Machine-learning estimates, not calculations

At the ML-predicted r2SCAN+rVV10 level, B32 LiGa(110) on a rhombohedral Ni3Se2(01-12) substrate shows a W_sep of 1.66 J/m^2.
At the ML-predicted r2SCAN+rVV10 level, hexagonal Co(10-10) on a tetragonal LaOF(100) substrate (remark: this method failed a lab check: work of separation) shows a W_sep of 1.42 J/m^2.
At the ML-predicted r2SCAN+rVV10 level, D019 Ti3Al(10-10) on a hexagonal LaCu2(0001) substrate shows a W_sep of 3.28 J/m^2.
According to ML-predicted r2SCAN+rVV10, cubic CoSi(111) on a rhombohedral B6As(0001) substrate (remark: this method failed a lab check: work of separation) has a W_sep of 3.81 J/m^2.